# ML estimates for known or invented materials (not first-principles results)

Hf2CrMnSi (hafnium chromium manganese silicide) (space group R3m); ML-r2SCAN, quasi-harmonic to first order; mean linear thermal expansion coefficient at 300 K from r2SCAN 8.7 ppm/K
In2Te3 (space group I41md), H on Te's site, in the growth that favours it most; ML-r2SCAN+rVV10 with HSE06 band edges (remark: further charges may be stable); defect formation energy at mid-gap 1.81 eV
Sn2B4PtO9 (space group Pmm2); ML-r2SCAN meta-GGA; static relative permittivity 12.3
TaN(100)/monolayer WSe2 junction; ML-r2SCAN+rVV10 with HSE06 band edges (remark: this method failed a lab check); n-SBH 0.44 eV
BeSr deposited on a-ZrO2; ML-r2SCAN meta-GGA (remark: a learned potential made the glass); unrelaxed work of adhesion 3.02 J/m²
HfZr32SiSnTe35(31-2) surface (space group Cm); ML-r2SCAN+D4; workfunction 3.75 eV
GeIBr (space group P3m1); ML-HSE06 with spin-orbit coupling where it matters, averaged at 300 K; average effective mass of holes with the HSE06 hybrid functional 1.26 m0
V-W-Rh compound V6WRh (space group I4/mmm); ML-r2SCAN meta-GGA; predicted bandgap energy 0.00 eV
Sc2RuZn4 (space group P4/nmm), (102) surface; ML-r2SCAN meta-GGA; workfunction 3.85 eV
Dy2Ag12P5 (dysprosium silver phosphide) (space group R-3m), (11-20) surface plane; ML-RPBE; RPBE adsorption energy of S -1.26 eV
SrGa2Ge2O8 (space group P2_1/c), cadmium substituting for strontium (Cd_Sr); ML-DD-RSH-CAM (remark: further charges may be stable); E(0/−) - E_VBM 6.55 eV
tetragonal InGaP2(001) [zincblende (100)]/orthorhombic SrHfO3(010) interface; ML-r2SCAN+rVV10 (remark: this method failed a lab check); interfacial work of separation 1.33 J/m²